ML estimates for materials that may not exist:

Within ML-r²SCAN, the (012) surface of YPdCu [Pmma] is found to have an electron work function of 3.5 eV.

Within an ML model of a learned potential, amorphous As34Si6Te60 is found to have a volumetric mass density of 5.2 g cm⁻³.

Cu3 O16 P4 Ti1 [Pm] was studied in ML-r²SCAN, where its modulus of elasticity in shear equals 36 GPa.

Within ML-r2SCAN+rVV10, the (10-10) surface plane of Al1 Au1 Mg2 Te2 [P3m1] is found to have a surface energy σ of 0.5 J m-2.

a film of cubic Nb3Sn (110) on cubic BAs (110) was studied in ML-r2SCAN+rVV10 with HSE06 band edges (remark: this method failed a lab check), where its ΦBn equals 1.2 eV.

ScFe5Ge [P63/mmc] was studied in ML-r²SCAN, where its ΔEf equals -0.1 eV/atom.

Within ML-r2SCAN+rVV10, InTaO4 (010) (wolframite type) covered by TiN (001) (remark: this method failed a lab check) is found to have an interfacial work of separation of 1.6 J m-2.

amorphous Hf63Y21Al16 oxide was studied in ML-r2SCAN+rVV10 (remark: a learned potential made the glass), where its volumetric mass density equals 7.8 g cm⁻³.

The (121) surface plane of In1 Ni1 O3 [Pnma] was studied in ML-r²SCAN, where its surface energy σ equals 1.3 J m-2.

Within ML-r2SCAN+rVV10, amorphous Si63Ba26Hf11 oxide (remark: a learned potential made the glass) is found to have an E-modulus of 61 GPa.

Within ML-r²SCAN, a neutral La monovacancy in Ga1 La3 N4 [Pmn2_1] (La-rich regime) is found to have a ΔEf of 6.8 eV.

Within ML-r2SCAN+rVV10, Li and Ga on each other's sites in LiGaS2 [I-42d] (charge: 0) is found to have a close anti-site pair energy of 1.7 eV.

TiNi2Ga on β-Ga2O3(-201) was studied in ML-r2SCAN with HSE06 band edges (remark: this method failed a lab check), where its ΦBn equals -0.1 eV.

Within ML-r2SCAN and HSE06, Ba3 Ca1 Ge1 Ir1 O9 [I4mm] is found to have a high-frequency relative permittivity of 4.8.

Fe1 Mg1 O2 [Cmm2] was studied in ML-HSE06, where its high-frequency relative permittivity equals 3.9.

Within ML-r2SCAN+D3, glassy S64Sb36 (remark: a learned potential made the glass) is found to have a form. energy of -0.2 eV/atom.

Within ML-r²SCAN, the (010) surface of RaTiSiO5 [Cc] is found to have a surface energy σ of 1.0 J m-2.

Within ML-r²SCAN, the (103) surface plane of Ga5 Os1 Zn4 [P4/mmm] is found to have an electron work function of 4.4 eV.

SrHf0.5Sn0.5O3/PbZrO3 on YScO3(001) was studied in an ML model of a dielectric-dependent hybrid+SOC (remark: this method failed a lab check), where its band offset CBM(PbZrO3) − CBM(SrHf0.5Sn0.5O3) equals -2.1 eV.

Within ML-r2SCAN+rVV10, Br3 Cd1 K1 [Pnma] (at a temperature of 300 K) is found to have a lattice thermal conductivity κl in the absence of isotopic disorder of 0.7 W m-1 K-1.

A native N interstitial in Ga1 Hf2 In3 N10 Ta2 [Pna2_1] was studied in ML-DD-RSH-CAM (remark: further charges may be stable), where its charge-state transition level (0/-) referenced to the VBM equals 1.8 eV.

a film of cubic Pd3Sn (111) on orthorhombic Ba2ZnSb2 (010) was studied in ML-r2SCAN+rVV10 with HSE06 band edges (remark: this method failed a lab check), where its ΦBn equals 0.2 eV.

Within ML-r²SCAN, Sc5Si3/GaSb (110) is found to have an interfacial energy of 0.1 J m-2.

Within ML-r²SCAN, a neutral Mg monovacancy in Ca1 Mg3 Zn3 [P6_3/m] (Mg-rich regime) is found to have a ΔEf of 0.8 eV.